Estimated by a model fitted to DFT

formula & theory & remark & interface separation energy [J/m^2] \\
\hline
orthorhombic V$_2$C(010) deposited on tetragonal MgSb$_2$O$_6$(101) & ML-predicted r2SCAN+rVV10 & this method failed a lab check: work of separation & 3.92 \\
tetragonal LaOCl(001) deposited on hexagonal Al$_5$C$_3$N(0001) & ML-predicted r2SCAN+rVV10 & - & 0.3 \\